Surrogate-model predictions

At the ML-estimated HSE06 level, B on Hf's site next to Si on Hf's site in monoclinic HfO2 in P21/c shows a binding energy Eb for Fermi level at the conduction band minimum (> 0 is attractive) of -0.05 eV.
At the ML-predicted HSE06 level, the W-vacancy pair (W_{Al}–V_{O}) in θ-Al₂O₃ shows a binding energy Eb for W_{Al}⁺ + V_{O}⁺ ⇌ (W_{Al}–V_{O})²⁺ (> 0 is attractive) of 1.01 eV.